The numbers that follow are not calculations or measurements: all are machine-learned estimates of what the specified method would give. Some random noise has been added.

Note on NiAl (110) on Ni2B (112) with 11.5 boron atoms per square nanometre trapped beneath the film (remark: this method has passed no lab check, and failed one on pairs that react): work of separation (relaxed separated slabs minus the joined interface, per unit area, with the impurity on its preferred side) with ML-predicted r²SCAN+rVV10 is 3.0 J/m^2.
Based on ML-predicted HSE06, the Eb (neutral pair from neutral constituents, positive if bound) for the P_Ga-Mn_Ga associate in GaN is estimated at 1.1 eV.
Note that the ML-predicted HSE06 E<sub>bind</sub> (neutral defects, energy cost of separating the pair) for Re on Si's site next to interstitial Ag in diamond cubic Si (Fd-3m) is 3.3 eV.
The pairing energy (neutral defects, energy released on pairing) obtained with ML-predicted HSE06 for the N$_{\mathrm{Ge}}$–Zr$_{\mathrm{Si}}$ pair in zinc-blende SiGe (ordered alloy) is about 2.9 eV.
Going by ML-predicted HSE06, the binding energy (positive if they attract) (between neutral defects) for the Au(Si)–Au(Si) complex in Si should be 0.5 eV.
The ML-predicted r2SCAN prediction for the dopant segregation energy of one phosphorus atom in place of a host Si atom at the boundary between Si (110) and a film of ScGe (remark: an idealized interface) is about -1.5 eV.
In ML-predicted r2SCAN, the relaxed work of adhesion associated with the In (101)/B-terminated MgB2 (0001) boundary decorated with aluminum impurities at 2.7e14 cm⁻² (remark: not checked against measurements) is 1.4 J/m^2.
ML-predicted HSE06 | the (Pt_i + W_i) complex in silicon-I | binding energy Eb (positive if bound) for neutral defects | 1.0 eV
The value we adopt for the ML-predicted HSE06 neutral-interstitial binding energy of a single oxygen interstitial held at a dopant-vacancy complex of composition Bi4V in diamond cubic Si is about 0.7 eV.
Density functional theory with ML-predicted r2SCAN puts the bulk-to-interface transfer energy (dopant energy at the best interface site minus that in the semiconductor) for an interstitial ruthenium atom at the plane of contact between CuAl2 and Ge (110) (remark: an idealized interface) at about -4.0 eV.
With exchange and correlation described by ML-predicted r²SCAN+rVV10, the work of separation after relaxation for the Sn (100)/Mo2B (101) interface with a sheet density of 1.1e15 boron atoms per cm² (remark: this method has passed no lab check, and failed one on pairs that react) is 1.55 J/m^2.
Using ML-predicted HSE06, we find that the binding energy (positive if they attract) (between neutral defects) for the carbon–boron complex (C_Ge–B_i) in α-Ge is 2.73 eV.
